Surrogate-model predictions

[ML-DFT-HSE06] diamond cubic Si (Fd-3m), interstitial Cu next to interstitial K: pair binding energy (positive if bound) for Cuᵢ⁰ + Kᵢ⁺¹ + e⁻ -> (Cuᵢ–Kᵢ)⁰ = 0.33 eV
[surrogate DFT-HSE06] monoclinic HfO2 (P21/c), P on Hf's site next to Ti on Hf's site: pair binding energy (positive if bound) for P_{Hf}⁺¹ + Ti_{Hf}⁻¹ -> (P_{Hf}–Ti_{Hf})⁰ = 0.52 eV
[ML-predicted DFT-HSE06] 4H-SiC, defect pair of substitutional B on the C site and substitutional Lu on the C site: pair binding energy (positive if bound) for B_{C}⁰ + Lu_{C}⁺² -> (B_{C}–Lu_{C})⁺² = 1.59 eV
[ML-estimated DFT-HSE06] hexagonal GaN, defect pair of substitutional Ca on the Ga site and substitutional Ti on the Ga site: pair binding energy (positive if bound) for Fermi level at the conduction band minimum = 0.39 eV
[surrogate DFT-HSE06] alpha-quartz SiO₂, defect pair of substitutional C on the O site and substitutional K on the Si site: pair binding energy (positive if bound) for neutral defects = 6.53 eV
[surrogate DFT-HSE06] ordered Hf₀.₅Zr₀.₅O₂ (Pc), defect pair of substitutional P on the O site and substitutional Y on the Hf site, ordered alloy: pair binding energy (positive if bound) for P_{O}⁻¹ + Y_{Hf}⁻¹ -> (P_{O}–Y_{Hf})⁻² = -0.26 eV
[surrogate DFT-HSE06] θ-Al2O3 (C2/m), Ag on Al's site next to Fe on Al's site: pair binding energy (positive if bound) for Ag_{Al}⁺¹ + Fe_{Al}⁺¹ -> (Ag_{Al}–Fe_{Al})⁺² = 0.1 eV